compound; symmetry; case; functional; remark; result
interface between amorphous Lu0.6Sr0.4O0.79N0.34 and 4H-SiC; -; -; ML-r2SCAN with hybrid band edges; "a learned potential made the glass; this method failed a lab check"; CBO (insulator relative to the semiconductor) -0.39 eV
Cs8Li8Mg7FeO16; #6; -; ML-r2SCAN meta-GGA; -; predicted VBM–CBM gap 1.18 eV
TiV2O4; #62; -; ML-r2SCAN+U+rVV10; -; hole eff. mass 9.6 m_e
Li2BeSiS4; #82; neutral Va_{S} center, S-rich regime; ML-r2SCAN meta-GGA; -; energy of formation 3.58 eV
La2In3PoRuC; #194; -; ML-r2SCAN meta-GGA; -; incompressibility 68 GPa
Mg8B5N10I; #74; Si_{N} center, in the growth limit that most favours this defect; ML-r2SCAN with HSE06 band edges; further charges may be stable; defect formation energy E^f for a mid-gap Fermi level 4.32 eV
Er2Ni6InAl9; P6/mmm; -; ML-r2SCAN meta-GGA; -; intrinsic resistivity at 300 K 14.3 micro-ohm cm
double-layer CuC3NH4I; -; -; ML-r2SCAN+rVV10; this method failed a lab check; W_sep 0.224 J/m2
amorphous Si67Ge22Ni11 oxide; -; -; ML-r2SCAN+rVV10; a learned potential made the glass; Young modulus 62 GPa
junction between CdSe and Hg0.3125Cd0.6875S0.875Se0.125, pseudomorphic on InAs0.9375Sb0.0625(110); -; -; ML-HSE06 + spin-orbit coupling; this method failed a lab check; barrier height for electrons going from the first layer to the second layer -0.39 eV
BaInF5; #15; -; ML-r2SCAN meta-GGA; -; modulus of rigidity 21.5 GPa
junction between ZnxCd1−xTe (x = 0.1875) and InAs, pseudomorphic on CdTe(001); -; -; ML-HSE06 + spin-orbit coupling; this method failed a lab check; barrier height for holes going from the first layer to the second layer -0.33 eV
C7H5KOS; #15; -; ML-r2SCAN meta-GGA; without LO-TO splitting; highest Γ-point phonon frequency 3311 1/cm
I4/mmm Pa(101) on P63mc CdS(10-10); -; -; ML-r2SCAN+rVV10; this method failed a lab check; ideal work of separation 1.86 J/m2
Li3MnO4; #2; -; ML-r2SCAN+U; -; electron effective mass 6.1 m_e
Th2GaSi3; Imm2; -; ML-r2SCAN meta-GGA; -; Drude plasma frequency 4.04 eV
Rh2Si on a ZnS(110) substrate; -; -; ML-r2SCAN meta-GGA; -; interface energy per unit area 1.37 J/m2
Hf6PtAl2; #189; -; ML-r2SCAN meta-GGA; -; predicted VBM–CBM gap 0.00 eV
MgRuF4; #13; neutral Va_{F} center, F-rich regime; ML-r2SCAN meta-GGA; -; energy of formation 5.14 eV
junction between In0.375Al0.375Ga0.25As0.6875P0.3125 and AlAs, pseudomorphic on In0.25Al0.75As(001); -; -; ML-HSE06 + spin-orbit coupling; this method failed a lab check; barrier height for electrons going from the first layer to the second layer 0.00 eV
junction between Si1−xGex (x = 0.5625) and Si0.71875Ge0.21875Sn0.0625, pseudomorphic on Si0.25Ge0.75(001); -; -; ML-HSE06 + spin-orbit coupling; this method failed a lab check; barrier height for electrons going from the first layer to the second layer -0.18 eV
ZnGeN2; #33; H_{i} center, in the growth limit that most favours this defect; ML-r2SCAN with HSE06 band edges; further charges may be stable; defect formation energy E^f for a mid-gap Fermi level 1.22 eV
interface between amorphous Ge0.9Dy0.1O1.95 and GaN; -; -; ML-r2SCAN with hybrid band edges; "a learned potential made the glass; this method failed a lab check; 4f levels left out"; CBO (insulator relative to the semiconductor) 1.00 eV
LiSc2Ge; #225; -; ML-GGA-PBEsol; -; incompressibility 69 GPa